Estimated by a model fitted to DFT

When Fd-3m C(100) on C2/c LaNbO4(22-1) is calculated with estimated r2SCAN+rVV10, the ideal work of separation is 1.76 J/m^2. We ran estimated r2SCAN+rVV10 on tetragonal GeO2(100) covered by tetragonal Sn(110) (remark: this method failed a lab check: work of separation) and found that its ideal work of separation is 0.4 J/m^2. We ran estimated r2SCAN+rVV10 on hexagonal Mg(0001) covered by cubic LaBi(100) and found that its ideal work of separation is 0.94 J/m^2. We ran estimated r2SCAN+rVV10 on tetragonal LuPO4(110) covered by cubic ZnAl2O4(111) and found that its ideal work of separation is 1.53 J/m^2.